Properties predicted by machine learning for materials that may not exist (not calculations)

[ML-r²SCAN+rVV10] trigonal MgMo₆Se₈ (space group No. 164): plasma frequency = 1.2 eV
[ML-DFT-r2SCAN] Ba4Ga2Al3 (space group C2/m): plasma frequency = 2.2 eV
[ML-DFT-r2SCAN] LaZr2Pt (space group P42/n): plasma frequency = 2.2 eV
[ML-r²SCAN+rVV10] LaScTe2 (space group R3m): plasma frequency = 1.8 eV
[ML-DFT-r2SCAN] hexagonal Ca₆ZnSn₉Ge₂ (space group No. 194): plasma frequency = 2.2 eV
[ML-r²SCAN+rVV10] Ac8BiIr3Te4 (space group R-3m): plasma frequency = 2.1 eV
[ML-DFT-r2SCAN] orthorhombic TeRh₂In₂ (space group No. 70): plasma frequency = 2.6 eV
[ML-DFT-r2SCAN] CaY2Au3 (space group P4/mmm): plasma frequency = 5.2 eV
[ML-DFT-r2SCAN] tetragonal YPdCuBi₂ (space group No. 129): plasma frequency = 4.0 eV
[ML-DFT-r2SCAN] orthorhombic Ca₂ThN₂ (space group No. 47): plasma frequency = 3.0 eV
[ML-DFT-r2SCAN] Ca6In3Si8Ni7Ru8 (space group I4/mmm): plasma frequency = 2.7 eV
[ML-DFT-r2SCAN] YCr2C2 (space group Fddd): plasma frequency = 2.1 eV